Estimates, from a fitted model

For each compound: ML-estimated θ_D [kelvin]; ML-estimated incompressibility [gigapascals]; ML-estimated room-temperature thermal conductivity [W/(cm K)]; ML-estimated modulus of rigidity [GPa]; ML-estimated ΔH_f [eV/atom]
Ga2Ni: 340, 120, 0.73, 44, -0.34
magnesium indium telluride: 170, 26, 0.014, 13, -0.59
Be2CeCuMgP4: 420, 80, 0.035, 54, -0.79
Gd0.61Y0.39PtMg: 210, 90, 0.14, 32, -0.91
RbMg2As3O10: 420, 67, 0.024, 40, -2.05
BiNV3 (Cmcm): 300, 140, 0.074, 62, -0.52
CeGePt2: 200, 130, 0.09, 39, -1.00
BCaLiN: 580, 69, 0.14, 46, -0.91
CdFe2 (I4/mcm): 310, 110, 0.23, 47, 0.15
Al0.909Ti0.101Co0.495Ni0.495: 540, 170, 0.25, 90, -0.58
Cr4La20.7S0.3: 150, 30, 0.0079, 15, -0.06
AsBaSe: 200, 36, 0.010, 21, -1.48
K3Ba10Sr6Sb12: 170, 26, 0.009, 15, -1.08
P2S: 240, 12, 0.08, 10, -0.21
LiGaSe1.88S0.12: 260, 43, 0.036, 19, -1.06
In5Pt: 190, 67, 0.27, 26, -0.29
InZn: 170, 53, 1.0, 11, -0.04
PdSi2Zn (P63/mmc): 370, 120, 0.27, 52, -0.29
As6Se7Ge4: 190, 22, 0.018, 15, -0.21
Fe5In8: 260, 90, 0.078, 39, 0.03
La0.9Bi0.1Co1.83As2: 310, 90, 0.10, 54, -0.77
ZnS0.92Se0.08: 340, 76, 0.09, 33, -1.04
HfNbTiNiGa: 320, 150, 0.079, 65, -0.44
Nb0.21Zr0.79: 190, 100, 0.13, 24, -0.05